Er$_2$TiNiCu$_2$Al$_3$ (space group Amm2) by ML-DFT-r2SCAN => Poisson's ratio σ 0.298
MoSnO4 (space group C2/m), at 300 K by ML-r²SCAN+U => percentage share of four-phonon interactions in the scattering of heat-conducting phonons 3.13
C8H6N6CoZn (space group C2/c) by ML-r²SCAN+rVV10 => energy separation between the two highest valence bands 0.001 eV
SrZn (space group Pnma) by ML-DFT-r2SCAN => width of the largest phonon bandgap 5 cm^-1
CoMg (space group Pm$\bar{3}$m) by ML-DFT-r2SCAN => max. atomic-sphere spin moment m$_s$ 1.53 μB
SbOF$_3$ (space group Cmcm) by ML-r²SCAN+rVV10 and r²SCAN => Fröhlich α (holes) 7.1
C$_{10}$H$_{18}$O$_3$ (space group P$\bar{1}$) by ML-DFT-r2SCAN => F$_{vib}$(1000 K) 44 meV/atom
NpGeSi (space group Imma) by ML-DFT-r2SCAN => imaginary part of the dielectric constant due to interband transitions at 0.5 eV 71
Ag3CoNiCuAl3 (space group P-6) by ML-DFT-r2SCAN => Fermi velocity v$_F$ (rms) 5.45 ×10⁵ m/s
Sc$_8$In$_3$ (space group P$\bar{1}$), (100) slab by ML-DFT-r2SCAN => scalar surface stress ½ Tr f (positive if tensile) 0.94 N/m
SrFeCu2 (space group R-3m) by ML-DFT-r2SCAN => DOS at E$_F$ 0.500 per eV per atom
Ac$_3$Ca$_2$MnO$_9$ (space group P2/m) by ML-r²SCAN+U => density 7.27 g/cc
Co$_2$PtSn$_3$ (space group P$\bar{3}$m1) by ML-DFT-r2SCAN => percentage of solar radiation absorbed by an opaque slab 43.2 %
KMgI$_3$ (space group P6$_3$/mmc) by ML-r²SCAN+rVV10 => predicted slope of the minimum direct gap vs. ln(V/V$_0$) 0.99 eV
CdV$_2$O$_4$ (space group Cm) by ML-r²SCAN+U => predicted band-gap deformation potential dE_g/d ln V 1.16 eV
Cd2TeSe (space group P-4m2), Tl on Cd's site by ML-r²SCAN+rVV10, against HSE06's band edges => deepest defect energy level (above the VBM or below the CBM, whichever is closer) 0.346 eV